Estimates, from a fitted model

For each compound: ML-estimated atomic volume [Å³ per atom]; ML-estimated formation enthalpy [eV atom⁻¹]
Na3 P4 Se16 Yb3, 25.5, -0.94
Rb2MnCo(CO)6, 16.15, -1.07
S8 Tm1 V4, 17.58, -1.33
Mg3As2H4O4, 12.86, -1.51
Na0.06Li0.94GaCr4S8, 17.85, -0.99
Mo2 O8 Sc1 Tl1, 17.11, -2.28
Si2 Yb1, 18.34, -0.55
Al1 Cu1 Li2 (F-43m, no. 216), 14.28, -0.19
Ag2 La1 Sn2, 24.0, -0.46
ScKTe2, 32.0, -1.44
NaC4SO3F9, 13.42, -1.66
Cs1 F8 Mo1 Na1, 16.74, -2.78
In1 N1 Y3 (Pm-3m, no. 221), 22.0, -1.12
Bi1 Cl1 O3 Te1 (P4/nmm, no. 129), 17.62, -1.21
Ni3 Te4, 20.5, -0.25
Cs3 S7 V3, 28.3, -1.24
F3 H2 N1 O3 S1 Si1, 11.53, -1.71
Ge1 O10 Si2 Ti1 Zn2, 11.85, -2.58
Ca1 O14 Ta5 (Pnma, no. 62), 12.68, -3.18
ZnH24S3Br2N6O12, 9.69, -0.81
Ag1 In1 Ni2, 14.52, -0.08
Cl2 Ge1 Mn4 O7 Te1, 15.19, -1.76
Ba3Cu2B2PtO10 (C2/m), 13.57, -2.23
Bi5 Cr1 Gd3 O18 Sc3, 13.86, -2.62